Surrogate-model predictions

Within ML-estimated r²SCAN+rVV10, spinel Co$_{3}$O$_{4}$(110) on orthorhombic InS(100) is found to have a work of separation of 0.97 J/m². D022 NbGa$_{3}$(001) on orthorhombic Pd$_{3}$B(001) was studied in ML-estimated r²SCAN+rVV10, where its work of separation equals 2.94 J/m². Within ML-estimated r²SCAN+rVV10, orthorhombic Ta$_{3}$S$_{2}$(010) on TiSi$_{2}$(111) [Fddd] is found to have a work of separation of 0.64 J/m². Within ML-estimated r²SCAN+rVV10, hexagonal AlB$_{2}$(10-11) on chalcopyrite CuBS$_{2}$(101) (remark: this method failed a lab check: work of separation) is found to have a work of separation of 1.5 J/m². P21/c XeF4(10-2) on P-4m2 InGaP2(001) [zincblende (100)] was studied in ML-estimated r²SCAN+rVV10, where its work of separation equals 1.67 J/m². Fm-3m LaS(100) on Im-3m Ta(100) was studied in ML-estimated r²SCAN+rVV10, where its work of separation equals 1.89 J/m². orthorhombic Ti$_{9}$Se$_{2}$(010) on AlB2-type YSi$_{2}$(11-20) was studied in ML-estimated r²SCAN+rVV10, where its work of separation equals 1.92 J/m². Within ML-estimated r²SCAN+rVV10, tetragonal TaMoN(001) on hexagonal YGa$_{2}$(10-11) is found to have a work of separation of 1.43 J/m². rhombohedral Bi(01-15) on orthorhombic Pt$_{3}$Ge$_{2}$(100) was studied in ML-estimated r²SCAN+rVV10, where its work of separation equals 1.77 J/m². tetragonal NbPd$_{3}$(101) on CsCl-type NdCd(111) was studied in ML-estimated r²SCAN+rVV10, where its work of separation equals 3.37 J/m². Within ML-estimated r²SCAN+rVV10, Pt(001) on Si-ended Mo5Si3(110) (W5Si3 structure) (remark: this method has passed no lab check, and failed one on pairs that react) is found to have a work of separation of 4.42 J/m². Fm-3m PaN(100) on Immm Ti3B4(001) was studied in ML-estimated r²SCAN+rVV10, where its work of separation equals 1.94 J/m².